Estimated by a model fitted to DFT

## monoclinic HfO2, one Fe atom in place of a host Hf atom adjacent to a single Ta atom replacing Hf
surrogate HSE06 results
remark: shallow levels aren't counted
+1/0 charge-state transition energy above the VBM: 0.9 eV